# Predictions of a model fitted to DFT (not first-principles results)

MgGaNiO4 (R-3) by ML-r2SCAN -> effective mass (holes) 3.6 m₀